crystal	space group	case	method	remark	transition level above valence band (+1/0) [eV]
BaAl2O(BO3)2	R32, No. 155	Si(B) center	ML-r²SCAN with HSE06 band edges	further charges may be stable	3.16